Surrogate-model predictions

crystal, symmetry, system, functional, result
corundum (aluminum oxide), -, Hf_Al-Fe_Al pair, ML-HSE06 hybrid DFT, "Eb (Fermi energy at mid-gap, > 0 is attractive) 0.81 eV"
wurtzite gallium nitride, -, Mnᵢ-B_Ga pair, ML-predicted HSE06 hybrid DFT, "Eb (neutral pair from neutral constituents, > 0 is attractive) 1.07 eV"
zinc-blende GaSb, F-43m, La on Ga's site next to Se on Sb's site, surrogate HSE06 hybrid DFT, "Eb (La_Ga× + Se_Sb• → (La_Ga-Se_Sb)•, > 0 is attractive) 0.47 eV"
cubic BAs, F-43m, Cu on B's site next to La on B's site, ML-estimated HSE06 hybrid DFT, "Eb (Cu_B′ + La_B× → (Cu_B-La_B)′, > 0 is attractive) 0.27 eV"
CuAu-I ordered In₀.₅Ga₀.₅As, -, "C_Ga-C_As pair, ordered arrangement of the alloy atoms", estimated HSE06 hybrid DFT, "Eb (C_As′ + C_Ga• → (C_As-C_Ga)×, > 0 is attractive) 0.33 eV"
HfZrO4, Pc, "N on O's site next to S on O's site, an ordered alloy", surrogate HSE06 hybrid DFT, "Eb (N_O′ + S_O× → (N_O-S_O)′, > 0 is attractive) 0.11 eV"
4H-silicon carbide, -, Mg_Si-Hf_Si pair, ML-HSE06 hybrid DFT, "Eb (Fermi energy at mid-gap, > 0 is attractive) 0.1 eV"
monoclinic hafnia, -, Kᵢ-V_O pair, estimated HSE06 hybrid DFT, "Eb (V_O′ + Kᵢ• → (V_O-Kᵢ)×, > 0 is attractive) 1.16 eV"
wurtzite aluminum nitride, -, Mnᵢ-Se_N pair, surrogate HSE06 hybrid DFT, "Eb (neutral pair from neutral constituents, > 0 is attractive) 0.77 eV"
cubic calcium fluoride, -, Naᵢ-B_Ca pair, ML-HSE06 hybrid DFT, "Eb (neutral pair from neutral constituents, > 0 is attractive) 3.01 eV"
hafnon (hafnium silicate), -, P_Si-Ge_Si pair, estimated HSE06 hybrid DFT, "Eb (Ge_Si′′ + P_Si′ → (Ge_Si-P_Si)′′′, > 0 is attractive) -0.04 eV"
diamond cubic Si, Fd-3m, Pd on Si's site next to interstitial C, ML-estimated HSE06 hybrid DFT, "Eb (neutral pair from neutral constituents, > 0 is attractive) 1.6 eV"
rutile (titanium dioxide), -, V_Ti-Sc_Ti pair, ML-predicted HSE06 hybrid DFT, "Eb (Sc_Ti× + V_Ti× → (Sc_Ti-V_Ti)×, > 0 is attractive) 0.36 eV"
α-quartz SiO2, P3221, Ga on Si's site next to Zn on Si's site, ML-predicted HSE06 hybrid DFT, "Eb (Fermi energy at the valence band edge, > 0 is attractive) 0.97 eV"
zinc-blende cadmium telluride, -, Ag_Cd-Ag_Cd pair, surrogate HSE06 hybrid DFT, "Eb (neutral pair from neutral constituents, > 0 is attractive) 0.17 eV"
InGaZnO4, P2/m, "Be on Zn's site next to P on O's site, an ordered alloy", ML-HSE06 hybrid DFT, "Eb (Be_Zn× + P_O••••• → (Be_Zn-P_O)•••••, > 0 is attractive) 1.27 eV"
rutile tin dioxide, No. 136, Cuᵢ-V_Sn pair, surrogate HSE06 hybrid DFT, "Eb (V_Sn× + Cuᵢ•• → (V_Sn-Cuᵢ)••, > 0 is attractive) 2.03 eV"
β-Ga2O3, C2/m, Sn on Ga's site next to interstitial F, ML-HSE06 hybrid DFT, "Eb (Sn_Ga• + Fᵢ× → (Sn_Ga-Fᵢ)•, > 0 is attractive) 0.02 eV"
bixbyite indium(III) oxide, No. 206, Si_In-B_In pair, ML-estimated HSE06 hybrid DFT, "Eb (neutral pair from neutral constituents, > 0 is attractive) 0.52 eV"
m-zirconium dioxide, -, V_Zr-Ca_Zr pair, estimated HSE06 hybrid DFT, "Eb (Ca_Zr′′ + V_Zr× → (Ca_Zr-V_Zr)′′, > 0 is attractive) 0.68 eV"
C, Fd-3m, "vanadium (V, which isn't a vacancy) on C's site next to interstitial F", estimated HSE06 hybrid DFT, "Eb (Fermi energy at mid-gap, > 0 is attractive) 2.02 eV"
α-quartz GeO2, P3121, Be on Ge's site next to O on Ge's site, ML-HSE06 hybrid DFT, "Eb (Fermi energy at the conduction band edge, > 0 is attractive) -1.43 eV"
2H-tungsten diselenide, -, Si_W-La_W pair, ML-HSE06 hybrid DFT, "Eb (Fermi energy at mid-gap, > 0 is attractive) 0.58 eV"
hexagonal lanthana, No. 164, Si_La-C_La pair, estimated HSE06 hybrid DFT, "Eb (Fermi energy at the conduction band edge, > 0 is attractive) 0.88 eV"
beta-silicon nitride, -, Ti_Si-Nb_Si pair, ML-predicted HSE06 hybrid DFT, "Eb (Nb_Si′ + Ti_Si′ → (Nb_Si-Ti_Si)′′, > 0 is attractive) 0.08 eV"